A fitted model's guesses for known or invented materials (not calculations).

Compound	Symmetry	Case	Functional	v_median of heat-carrying phonons [km/s]
Ga2Cu2Se3S	C2	at 300 kelvin	ML-r2SCAN	2.50